# Output of a DFT surrogate for real and hypothetical materials

When BaScHfInSe6 (space group Pc) is calculated with ML-HSEsol, the electronic permittivity is 7.18.
When CuSbTe2 (space group Pnma) is calculated with ML-r²SCAN and r²SCAN+rVV10, the electronic permittivity is 20.8.
We ran ML-r²SCAN+U and HSE06 on Al2VO(BO3)2 (space group R32) and found that its electronic permittivity is 2.52.
When TiTaO4 (space group I4_1md) is calculated with ML-HSE06, the electronic permittivity is 4.97.
We ran ML-HSE06 on Sn(CN2)2 (space group Pbcn) and found that its electronic permittivity is 3.62.
We ran ML-HSE06 on GaV3O9 (space group C2) and found that its electronic permittivity is 3.30.
When Fr2CuCl4 (space group Cmce) is calculated with ML-r²SCAN+rVV10 and HSE06, the electronic permittivity is 3.14.
We ran ML-r2SCAN on Ca3Al2Ge3O12 garnet and found that its electronic permittivity by r2SCAN is 3.30.
When FeSeO3 (space group R-3) is calculated with ML-r²SCAN+U and HSE06, the electronic permittivity is 3.69.
When KGaP2O7 (space group P2_1/c) is calculated with ML-HSE06, the electronic permittivity is 2.51.
When V5W3O20 (space group P1) is calculated with ML-r²SCAN+U and HSE06, the electronic permittivity is 4.85.
When MnCrTi3(PO4)6 (space group P1) is calculated with ML-HSE06, on the structure from r²SCAN+U, the electronic permittivity is 3.31.
We ran ML-HSE06 on Na3Ba3As2P (space group P-1) and found that its electronic permittivity is 7.37.
We ran ML-r2SCAN on AgZn2AlS4 (space group I-42m) and found that its electronic permittivity is 5.42.
We ran ML-r2SCAN on Tl4Ta2O7 (space group P-3m1) and found that its electronic permittivity by r2SCAN is 4.49.
We ran ML-HSE06 on C12H24N3O12Sm (space group R3) and found that its electronic permittivity is 2.43.
We ran ML-r2SCAN on HfCdGe3O9 (space group C2) and found that its electronic permittivity is 3.62.
We ran ML-HSE06 on Fe(WO3)Cl (space group P2_1/c) and found that its electronic permittivity is 4.56.
When Au3AsS3 (space group C2/c) is calculated with ML-r2SCAN, the electronic permittivity by r2SCAN is 8.6.
We ran ML-r2SCAN on Na2AgP (space group Cmcm) and found that its electronic permittivity is 8.8.
When LaScO3 (space group Pnma) is calculated with ML-r2SCAN, the electronic permittivity is 4.61.
When BiPaO4 (space group I41/amd) is calculated with ML-HSE06, on the structure from r²SCAN, the electronic permittivity in HSE06 is 5.82.
We ran ML-HSE06 on Au2OF3 (space group P-1) and found that its electronic permittivity is 5.42.
When CaPbAlNbO6 (space group R3) is calculated with ML-r2SCAN, the electronic permittivity is 5.08.
We ran ML-HSE06 on AgReH6 (space group R-3) and found that its electronic permittivity is 5.45.
When Ca2Y2MgTi3O12 (space group P1) is calculated with ML-r2SCAN, the electronic permittivity is 5.04.
When Na11HfAs5 (space group Cm) is calculated with ML-r2SCAN, the electronic permittivity by r2SCAN is 6.41.
When Sr4HfO6 (space group R-3c) is calculated with ML-r2SCAN, the electronic permittivity by r2SCAN is 3.72.
We ran ML-r2SCAN on As2Ge3Se6 (space group C2/m) and found that its electronic permittivity is 29.3.
When RbAlH4 (space group P4_2/nmc) is calculated with ML-HSE06, the electronic permittivity is 2.67.
When Cu(N2)(PF6) (space group P2_13) is calculated with ML-r2SCAN, the electronic permittivity is 2.06.
We ran ML-r2SCAN on NaCa2DyO5 (space group Pbca) and found that its electronic permittivity is 3.45.